- Cu5Co3AlSiO11 in P21, no. 4, (10-1)-oriented surface: ML-r2SCAN+U IP 5.31 eV
- Ca3Sb2 in P42/nmc, (203) surface: ML-r2SCAN meta-GGA IP 3.89 eV
- SnHgCs2Se4 in I-42m, no. 121, (110)-oriented surface: ML-r2SCAN meta-GGA IP 3.53 eV
- H2MoO4 in Fd-3m, no. 227, (100)-oriented surface: ML-r2SCAN meta-GGA IP 8.35 eV